These calculated values have been blurred a little, so none is exact.

In the case of the W Σ3(112) GB with Si substituting for W at the tight site in a 2× supercell, the segregation energy per defect from approximate r2SCAN (VASP, on a learned potential's structure, grain ang: 15, mesh ang: 45) is about -0.22 eV.
We consider a (11-23) grain boundary in Ru, second form, with S in hole 1, for which the approximate r2SCAN meta-GGA segregation energy per defect is -3.00 eV.
[approximate r2SCAN (Ansatz, on a learned potential's structure, grain ang: 16, mesh ang: 32, relaxed ang: 11)] The segregation energy per defect for the F-doped Rh Σ19(331) grain boundary (large-volume substitutional site) is -2.35 eV.
The segregation energy per defect obtained with approximate r2SCAN meta-GGA for a (11-23) grain boundary in Ru with C in hole 2 and its roomy atom taken out and O for its tight atom is about -1.54 eV.
Result for the (11-21) ruthenium grain boundary containing an interstitial oxygen impurity in cavity 1, approximate r2SCAN (Ansatz, on a learned potential's structure, mesh ang: 32) level, segregation energy per defect: -1.06 eV.
The table lists the approximate r2SCAN meta-GGA segregation energy per defect for a (10-11) grain boundary in ruthenium doped substitutionally with sulfur at the site of large local atomic volume as -0.92 eV.
We report the approximate r2SCAN meta-GGA segregation energy per defect for a Σ9(221) grain boundary in Co with B in hole 1 as -1.42 eV.
Property: segregation energy per defect; system: the Mo Σ3(111) GB with two O interstitials (sites 2 and 3); approximate r2SCAN (Ansatz, relaxing) value: about -2.26 eV.
For a (10-11) grain boundary in Ru with O in hole 1 and O in hole 2, the segregation energy per defect expected from approximate HSE06 (Ansatz, on a learned potential's structure, coarse mesh) is -1.9 eV.
Approximate r2SCAN meta-GGA predicts the segregation energy per defect for a Σ9(114) grain boundary in Co (structure 2) with C at interstitial sites 1 and 3 to be about -1.0 eV.
Next is the Mo Σ9(221) grain boundary with a vacancy at the loose site, where approximate r2SCAN (VASP, on a learned potential's structure, coarse mesh) puts the segregation energy per defect at about -0.48 eV.
